ML-r²SCAN+rVV10 with HSE06 band edges gives InGaP2(100) [zincblende (110)] grown on LuN(100) a conduction offset (film less substrate) of 0.8 eV.

ML-r²SCAN+rVV10 with HSE06 band edges gives Ag2MoO4(110) grown on cubic LaAlO3(110) a conduction offset (film less substrate) of -1.1 eV.

ML-r²SCAN+rVV10 with HSE06 band edges predicts that BiO2(111) grown on MoSe2(0001) has a conduction offset (film less substrate) of -0.8 eV.

ML-r²SCAN+rVV10 with HSE06 band edges predicts that Pnma BaH2(011) on P63/mmc MoSe2(0001), fit 2 has a conduction offset (film less substrate) of 2.4 eV.

ML-r²SCAN+rVV10 with HSE06 band edges predicts that NaF(100) grown on ZnGeP2(110) has a conduction offset (film less substrate) of 2.9 eV.

ML-r²SCAN+rVV10 with HSE06 band edges gives Pbca ZnSb(001) on C2/c Nb2O5(001) a conduction offset (film less substrate) of 0.4 eV.

ML-r²SCAN+rVV10 with HSE06 band edges predicts that ZnO2H2(001) grown on trigonal GeO2(10-11) has a conduction offset (film less substrate) of 0.7 eV.

ML-r²SCAN+rVV10 with HSE06 band edges predicts that InP(110) grown on LaGaO3(100) has a conduction offset (film less substrate) of -1.4 eV.

ML-r²SCAN+rVV10 with HSE06 band edges gives ilmenite-type CaSnO3(10-14) grown on Ba3W2O9(11-20) a conduction offset (film less substrate) of -0.6 eV.

ML-r²SCAN+rVV10 with HSE06 band edges gives Ba2CaWO6(001) grown on RuAl2(111) a conduction offset (film less substrate) of -0.4 eV.

ML-r²SCAN+rVV10 with HSE06 band edges predicts that Pnma LaYO3(100) on I4/mmm Nd2O2Te(103) (remark: 4f levels left out) has a conduction offset (film less substrate) of 1.9 eV.

ML-r²SCAN+rVV10 with HSE06 band edges gives P4/nmm PrOBr(001) on C2/m Zn2V2O7(021) (remark: 4f levels left out) a conduction offset (film less substrate) of 2.7 eV.

ML-r²SCAN+rVV10 with HSE06 band edges predicts that MgMoN2(10-12) grown on LaOS(110) has a conduction offset (film less substrate) of -0.6 eV.

ML-r²SCAN+rVV10 with HSE06 band edges predicts that ZnSb(010) grown on Pb2O3(10-1) has a conduction offset (film less substrate) of 0.2 eV.

ML-r²SCAN+rVV10 with HSE06 band edges gives Rb2S3(010) grown on HfSe3(001) a conduction offset (film less substrate) of 1.5 eV.

ML-r²SCAN+rVV10 with HSE06 band edges gives P21/m PbTi3O7(101) on Pnma MoO3(100), fit 2 a conduction offset (film less substrate) of 2.3 eV.